1. LuFeO3 (Pnma), iron-on-lutetium antisite: ML-HSE06 (remark: further charges may be stable) (0/-1) CTL above the VBM 2.25 eV
2. Li4Ag6Sn3Se8S3 (P21), selenium-on-sulfur antisite: ML-r²SCAN with HSE06 band edges (remark: further charges may be stable) (0/-1) CTL above the VBM 1.72 eV
3. C12H15Cl2O4P (P21), O vacancy: ML-DD-RSH-CAM (remark: further charges may be stable) (0/-1) CTL above the VBM 6.21 eV
4. potassium tetrahydridozincate (Pnma), native zinc interstitial: ML-HSE06 (remark: further charges may be stable) (0/-1) CTL above the VBM 4.34 eV